Neural-network predictions for possibly hypothetical materials (not first-principles results)

crystal  symmetry  method  result
MnRh₂Se₄  Fd3̄m  ML-hybrid DFT (HSE06)  electronic contribution to the dielectric constant 12
Pb₂MgMoO₆  Pnma  ML-r2SCAN+U and PBEsol+U  electronic contribution to the dielectric constant 6.1
Ag2MgSiSe4  Pmn21  ML-DFT (r2SCAN)  ε∞ (r2SCAN) 6.1
AgPtTeO₆  C2/c  ML-hybrid DFT (HSE06)  electronic contribution to the dielectric constant 7.1
BaYS₂F  P4/mmm  ML-r2SCAN and r2SCAN+rVV10  electronic contribution to the dielectric constant 4.5
cadmium fluorosulfate (CdS₂O₆F₂)  P3̄  ML-DFT (r2SCAN)  ε∞ (r2SCAN) 2.3
Tl4Ca3O9  Cm  ML-hybrid DFT (HSE06)  electronic contribution to the dielectric constant 4.9
BVO (BiVO₄)  C2/c  ML-DFT (r2SCAN)  ε∞ (r2SCAN) 5.9
La3AlSe6  Cmc21  ML-hybrid DFT (HSE06)  electronic contribution to the dielectric constant 6.0
CuFeSnF₆  C2  ML-r2SCAN+U and HSE06  electronic contribution to the dielectric constant 2.8
ZnCo₄S₅  I4̄m2  ML-r2SCAN and r2SCAN+rVV10  electronic contribution to the dielectric constant 8
LiInSiS4  Imma  ML-DFT (r2SCAN)  electronic contribution to the dielectric constant 6.2
zinc difluoride (ZnF₂)  Pbcn  ML-hybrid DFT (HSE06)  electronic contribution to the dielectric constant 2.3
Rb₂NbNiS₄  Fddd  ML-hybrid DFT (HSE06)  electronic contribution to the dielectric constant 4.1
AlYbO₂Br₂  Amm2  ML-DFT (r2SCAN)  ε∞ (r2SCAN) 3.8
Ga2S5  I4/m  ML-HSE06, on the structure from r2SCAN+rVV10  ion-clamped dielectric constant from the HSE06 hybrid functional 6.7
digallium tritelluride (Ga₂Te₃)  Cc  ML-hybrid DFT (HSE06)  electronic contribution to the dielectric constant 9
calcium molybdate (CaMoO₄)  I4₁/a  ML-r2SCANh  electronic contribution to the dielectric constant 3.6
BaYScO4  Pnma  ML-DFT (r2SCAN)  ε∞ (r2SCAN) 4.2
Tb₃TlCrO₈  P1  ML-hybrid DFT (HSE06)  electronic contribution to the dielectric constant 4.3
NiSc₂SnO₆  P1  ML-r2SCAN+U and HSE06  electronic contribution to the dielectric constant 4.1
LuAl₂N₃  Cmc2₁  ML-r2SCANh  electronic contribution to the dielectric constant 4.8
MgBeSb₄  F222  ML-hybrid DFT (HSE06)  electronic contribution to the dielectric constant 14
cadmium pyrophosphate (Cd₂P₂O₇)  Fd3̄m  ML-DFT (r2SCAN)  ε∞ (r2SCAN) 3.7
SnInAlS₄  I4̄  ML-DFT (r2SCAN)  electronic contribution to the dielectric constant 6.3
C₁₅H₂₄CrN₃  R3  ML-DFT (r2SCAN)  electronic contribution to the dielectric constant 2.7
sodium zinc fluoride (NaZnF₃)  P6₃/mmc  ML-DFT (r2SCAN)  electronic contribution to the dielectric constant 2.1
RbAgHfTe3  C2  ML-hybrid DFT (HSE06)  electronic contribution to the dielectric constant 7.7
Zr₁₅Se₅Br₁₄Cl₂₁  P3m1  ML-DFT (r2SCAN)  ε∞ (r2SCAN) 5.1
Al4Sb3P  P-43m  ML-r2SCAN and r2SCAN+rVV10  electronic contribution to the dielectric constant 10
La₂BN₃  P2₁/c  ML-hybrid DFT (HSE06)  electronic contribution to the dielectric constant 6.4
GaMoO₄  I4₁/a  ML-r2SCANh  electronic contribution to the dielectric constant 5.5